Machine-learning estimates, not calculations

Within ML-predicted r²SCAN+rVV10, Pm-3m ZrRh3(100) on C2/m PaOBr3(10-1) (remark: this method failed a lab check: work of separation) is found to have a work of separation W_sep of 0.92 J m-2.